Surrogate-model predictions

Crystal, Space group, System, Theory, Remark, Result
Si2N2O, Cmc21, As at a site normally held by N immediately neighbouring Re substituting for Si, ML-predicted HSE06, shallow levels aren't counted, +2/+1 ionization level above the VBM 1.08 eV
theta-Al2O3, -, one Cl atom in place of a host O atom next to the H interstitial, ML-HSE06, -, binding energy for Cl_O(+1) + H_i(-1) → Cl_O–H_i(0) 0.99 eV